Rough figures, taken from calculations and perturbed at random

| crystal | symmetry | system | functional | remark | transition level for 0/-3 relative to the VBM [eV] |
|---|---|---|---|---|---|
| zinc-blende InP | F-43m | nearest-neighbor pair of the In vacancy and substitutional C on the P sublattice | approximate HSE06 | C_P–v_In(0) can rearrange into a lower defect; C_P–v_In can rearrange into a lower defect | 0.95 |